| Formula | Theory | Remark | Static k value |
|---|---|---|---|
| amorphous Ti19Ba50Se31 | ML-r²SCAN | a learned potential made the glass | 16.2 |
| amorphous Te0.48Ge0.45La0.07O1.965 | ML-r²SCAN | a learned potential made the glass | 13.8 |
| amorphous Si0.53Zr0.47O2 | ML-r²SCAN | a learned potential made the glass | 9.9 |
| amorphous In93N7 oxide | ML-r²SCAN | a learned potential made the glass | 16.1 |
| amorphous Al8H11Si81 (mass density 2.344 g cm⁻³) | ML-r²SCAN | a learned potential made the glass | 16.4 |
| amorphous SiZrOxNy (Si:Zr = 82:18, O:N = 56:44) | ML-r²SCAN | a learned potential made the glass | 8.4 |
| amorphous Si0.57Na0.21Zn0.13Zr0.09O1.555 | ML-r²SCAN | a learned potential made the glass | 6.70 |
| amorphous Ge40Si8Sb36Te16 | ML-r²SCAN | a learned potential made the glass | 29.6 |